Learned estimates of DFT results for known or invented materials (not simulated directly).

Calculations on Hf₀.₈₉Lu₀.₁₁O₀.₇₈N₀.₇₈ glass with ML-r2SCAN+rVV10 (remark: a learned potential made the glass) yield a Young's modulus (Y) of 161 GPa.
With ML-r2SCAN+rVV10, we obtain for Ta₀.₆₅P₀.₃₅ON glass (remark: a learned potential made the glass) a Young's modulus (Y) of 125 GPa.
With ML-r2SCAN+rVV10, we obtain for La₁₉C₈₁ glass (at.%, ρ = 2.506 g/cm³) (remark: a learned potential made the glass) a Young's modulus (Y) of 193 GPa.
Calculations on Ga₄Ge₁₇As₅₃S₂₆ glass (at.%) with ML-r2SCAN+rVV10 (remark: a learned potential made the glass) yield a Young's modulus (Y) of 32.3 GPa.
Calculations on amorphous Zn57Ga29Sn14 oxide with ML-r2SCAN+rVV10 (remark: a learned potential made the glass) yield a Young's modulus (Y) of 104 GPa.
With ML-r2SCAN+rVV10, we obtain for Si₀.₆₆B₀.₂Zn₀.₀₉Ba₀.₀₅O₁.₁₉N₀.₃₈ glass (remark: a learned potential made the glass) a Young's modulus (Y) of 77 GPa.
Calculations on Si₁₁Sb₁₄Te₇₅ glass (at.%) with ML-r2SCAN+rVV10 (remark: a learned potential made the glass) yield a Young's modulus (Y) of 18.7 GPa.
Calculations on Ge₁₆Si₃₀Se₅₄ glass (at.%) with ML-r2SCAN+rVV10 (remark: a learned potential made the glass) yield a Young's modulus (Y) of 23.6 GPa.
With ML-r2SCAN, we obtain for non-crystalline Zr₆₁Ti₂₅Si₁₄ (at.%) (remark: a learned potential made the glass; the modulus is about 15% above a fully relaxed glass's) a Young's modulus (Y) of 91 GPa.
Calculations on (ZrO₂)₀.₈₃(Y₂O₃)₀.₁₇ glass with ML-r2SCAN+rVV10 (remark: a learned potential made the glass) yield a Young's modulus (Y) of 133 GPa.
With ML-r2SCAN, we obtain for non-crystalline Zr₃₃Co₂₈Mo₂₁Bi₁₈ (at.%) (remark: a learned potential made the glass; the modulus is about 15% above a fully relaxed glass's) a Young's modulus (Y) of 86 GPa.
Calculations on non-crystalline Fe₄₇Cu₄₀P₈C₅ (at.%) with ML-r2SCAN (remark: a learned potential made the glass; the modulus is about 15% above a fully relaxed glass's) yield a Young's modulus (Y) of 116 GPa.
With ML-r2SCAN+rVV10, we obtain for ZrO₁.₁₁N₀.₆ glass (remark: a learned potential made the glass) a Young's modulus (Y) of 150 GPa.
With ML-r2SCAN+rVV10, we obtain for Ca₁₁Ta₆Ga₅Te₇₈ glass (at.%) (remark: a learned potential made the glass) a Young's modulus (Y) of 22.7 GPa.
Calculations on amorphous Si83Fe17 oxide with ML-r2SCAN+rVV10 (remark: a learned potential made the glass) yield a Young's modulus (Y) of 65 GPa.
With ML-r2SCAN+rVV10, we obtain for Ge₁₂Te₁₉Se₆₉ glass (at.%) (remark: a learned potential made the glass) a Young's modulus (Y) of 14.3 GPa.
Calculations on Si₅₉Te₄₁ glass (at.%) with ML-r2SCAN+rVV10 (remark: a learned potential made the glass) yield a Young's modulus (Y) of 37.3 GPa.
With ML-r2SCAN+rVV10, we obtain for (In₂O₃)₀.₃₆₄(Al₂O₃)₀.₁₆₉(P₂O₅)₀.₁₆₁(ZnO)₀.₃₀₅ glass (remark: a learned potential made the glass) a Young's modulus (Y) of 95 GPa.
With ML-r2SCAN+rVV10, we obtain for (TeO₂)₀.₇₁(Nb₂O₅)₀.₂₅₂(Al₂O₃)₀.₀₃₉ glass (remark: a learned potential made the glass) a Young's modulus (Y) of 56 GPa.
Calculations on amorphous Ag84H16 at 2.341 g/cm³ with ML-r2SCAN+rVV10 (remark: a learned potential made the glass) yield a Young's modulus (Y) of 76 GPa.
Calculations on amorphous Sb31Ga15Se54 with ML-r2SCAN+rVV10 (remark: a learned potential made the glass) yield a Young's modulus (Y) of 24.9 GPa.
Calculations on amorphous Ta82Ge10Co8 oxide with ML-r2SCAN+rVV10 (remark: a learned potential made the glass) yield a Young's modulus (Y) of 90 GPa.
Calculations on (In₂O₃)₀.₅₈₁(Ga₂O₃)₀.₁₂₈(ZnO)₀.₁₅₄(SnO₂)₀.₁₃₇ glass with ML-r2SCAN+rVV10 (remark: a learned potential made the glass) yield a Young's modulus (Y) of 110 GPa.
With ML-r2SCAN+rVV10, we obtain for Si₀.₅₃Al₀.₃Te₀.₁₇O₁.₃N₀.₃₇ glass (remark: a learned potential made the glass) a Young's modulus (Y) of 101 GPa.